Learned estimates of DFT results for possibly hypothetical materials (not simulated directly):

Calculations on a Zr3Ir gate electrode on amorphous ZrO2 with ML-r2SCAN meta-GGA (remark: a learned potential made the glass; this method failed a lab check) yield an effective work function (EWF) of 3.67 eV.